Estimates for ideal, clean interfaces

PdHg(101)/SrCu2O2(101) interface by estimated r2SCAN+rVV10 (remark: this method failed a lab check: work of separation) → separation work 1.02 J m-2
K(110)/rhombohedral GeTe(11-20) interface by estimated r2SCAN+rVV10 (remark: this method failed a lab check: work of separation) → separation work 1.01 J m-2